Task: estimate the ML-r2SCAN meta-GGA result for the (100) facet of barium indium ruthenium oxide Ba6InRu2O12 in C2/m, No. 12.
Answer: surface energy 0.8 J/m2

Q: What does ML-r2SCAN meta-GGA give for LuFe3CoAs12 in R-3?
A: The shear modulus is 102 GPa.

Task: estimate the ML-DFT (PBEsol) result for the scandium vanadium oxide Sc2VO5 in P1, No. 1.
Answer: predicted band gap 0.1 eV

Task: estimate the ML-DFT (PBEsol) result for HfTaMn4 in F-43m.
Answer: bulk modulus 243 GPa